# Approximate values from a learned model for known or invented materials (not simulated directly)

ML-r2SCAN run on Y2ScZrO5N [P-1] finished: high-frequency dielectric constant = 4.86
ML-r2SCAN run on ScMnCu4 [F-43m] finished: electrical resistivity at 300 K = 19.7 μΩ-cm
ML-r2SCAN with HSE06 band edges run on TiGa3–H-terminated diamond(111) interface (remark: this method failed a lab check) finished: barrier height Φ_Bn = 4.85 eV
ML-r2SCAN run on (0001) Y3Sc2Al3O12 surface [R3] finished: surface energy σ = 1.61 J/m²
ML-r2SCAN run on Li16Zn8Al16Se37S2 [P1], neutral Zn vacancy defect (v_Zn), zinc chemical potential at its upper limit finished: defect formation energy = 1.08 eV
ML-r2SCAN+rVV10 with HSE06 band edges run on Cu2CdSnS4(001) contacted by NbAs(001) (remark: this method failed a lab check) finished: barrier height Φ_Bn = 0.39 eV
ML-r2SCAN+rVV10 run on (11-1) Ca3AlP3 surface [P2_1/c] finished: ionization potential = 3.77 eV
ML-r2SCAN run on Hf4GaSnO2 [P-6m2] finished: incompressibility = 155 GPa
ML-r2SCAN run on Ba2TbReO6 [Fm-3m] finished: modulus of rigidity (G) = 70 GPa
ML-r2SCAN run on (101) Ga4Hf5O16 surface [C2/m] finished: surface energy σ = 1.13 J/m²
ML-r2SCAN on a learned potential's paths run on Mo5As4 [I4/m], Mo vacancy hopping, path: the easiest finished: diffusion barrier = 3.04 eV
ML-r2SCAN on a learned potential's paths run on cubic Ho2O3, Ho vacancy hopping, ion charge: 3, path: the easiest finished: diffusion barrier = 2.57 eV